| Formula | Symmetry | Functional | Hyperbolic spectral bandwidth Δ(ħω) [eV] |
|---|---|---|---|
| Ba2BiSrO6 | I4/mmm | ML-r²SCAN | 0.01 |
| AsBi<sub>4</sub>Mg<sub>2</sub>Si<sub>4</sub> | C2/m | ML-r²SCAN+rVV10 | 0.06 |
| N<sub>2</sub>OTi<sub>8</sub> | C2/m | ML-r²SCAN | 0.00 |
| intermetallic Sr<sub>3</sub>Pd<sub>8</sub>Au | R-3m | ML-r²SCAN | 0.00 |